Surrogate-model predictions

With estimated HSE06, we obtain for Sn at a site normally held by Hf next to Be at a site normally held by Hf in monoclinic HfO2 in P21/c (remark: shallow levels aren't counted) a transition level above valence band (0/-2) of 1.46 eV. Calculations on the Be_Si-Zn_C complex in 4H-SiC with ML-HSE06 yield a binding energy of the -1 complex of 2.21 eV.